Machine-learning estimates for known or invented materials (not simulated directly)

Crystal; Theory; Remark; Result
HgxMg1−xTe (x = 0.1875)–CdTe heterointerface, coherently strained to (110)-oriented CdTe; ML-HSE06+SOC; this method failed a lab check; valence-band offset (Hg0.1875Mg0.8125Te minus CdTe) -0.4 eV
InxGa1−xP (x = 0.5)–MgS1−xSex (x = 0.1875) heterointerface, coherently strained to (001)-oriented InP; ML-HSE06+SOC; this method failed a lab check; valence-band offset (In0.5Ga0.5P minus MgS0.8125Se0.1875) 1.7 eV
Al0.25Ga0.75As/AlAs on AlP(110); ML-HSE06+SOC; this method failed a lab check; valence-band offset (Al0.25Ga0.75As minus AlAs) 0.5 eV
Hg0.1875Zn0.8125S0.9375Se0.0625/MgS0.875Te0.125 on ZnSe(001); ML-HSE06+SOC; this method failed a lab check; valence-band offset (Hg0.1875Zn0.8125S0.9375Se0.0625 minus MgS0.875Te0.125) 0.2 eV
Al0.0625Ga0.9375As0.125Sb0.875–ZnS1−xTex (x = 0.75) heterointerface, coherently strained to (001)-oriented GaP; ML-HSE06+SOC; this method failed a lab check; valence-band offset (Al0.0625Ga0.9375As0.125Sb0.875 minus ZnS0.25Te0.75) 1.0 eV
InxAl1−xP (x = 0.5625)–MgS heterointerface, coherently strained to (001)-oriented GaAs; ML-HSE06+SOC; this method failed a lab check; valence-band offset (In0.5625Al0.4375P minus MgS) 2.0 eV
InxGa1−xP (x = 0.625)–In0.125Al0.875As0.8125Sb0.1875 heterointerface, coherently strained to (001)-oriented InP; ML-HSE06+SOC; this method failed a lab check; valence-band offset (In0.625Ga0.375P minus In0.125Al0.875As0.8125Sb0.1875) -0.1 eV
Al0.5625Ga0.4375As0.4375Sb0.5625/AlAs0.25Sb0.75 on AlAs0.25Sb0.75(001); ML-HSE06+SOC; this method failed a lab check; valence-band offset (Al0.5625Ga0.4375As0.4375Sb0.5625 minus AlAs0.25Sb0.75) 0.1 eV